Predictions of a model fitted to DFT for real and hypothetical materials (not simulated directly).

Zr2BiS4(0001) slab [R-3m, no. 166] by ML-RPBE → N adsorption energy (RPBE) 1.43 eV
cubic ScAs(100)/tetragonal Ba2SnO4(001) stack by ML-r2SCAN+rVV10 with HSE06 band edges (remark: this method failed a lab check) → electron barrier height 0.86 eV
FeCo2SiGe2 [Imm2] by ML-DFT (r2SCAN) → elastic shear modulus 93 GPa
hexagonal VB2(10-11)/tetragonal BaAu2O4(100) stack by ML-r2SCAN+rVV10 with HSE06 band edges (remark: this method failed a lab check) → electron barrier height 1.23 eV